Machine-learning estimates for known or invented materials

[ML-r2SCAN] LiHfO(SbO4) [C2/c]: r2SCAN band gap without spin-orbit coupling = 3.45 eV
[ML-r2SCAN] Al₂Te₂Se [I4₁md]: r2SCAN band gap without spin-orbit coupling = 2.40 eV
[ML-r2SCAN] Pb₂Tl₂O₃ [I2₁3]: r2SCAN band gap without spin-orbit coupling = 1.58 eV
[ML-r2SCAN] HgInZnTh₄S₄N₅ [P1̄]: r2SCAN band gap without spin-orbit coupling = 2.01 eV
[ML-r2SCAN] ZnS2O7 [P-1]: r2SCAN band gap without spin-orbit coupling = 5.65 eV
[ML-r2SCAN] BaBi₂O₇B₂ [Pnma]: r2SCAN band gap without spin-orbit coupling = 3.64 eV
[ML-r2SCAN] C₆H₁₄F₆N₂Pt [R3̄m]: r2SCAN band gap without spin-orbit coupling = 3.34 eV
[ML-r2SCAN] PbInBr2F [P21/m]: r2SCAN band gap without spin-orbit coupling = 2.61 eV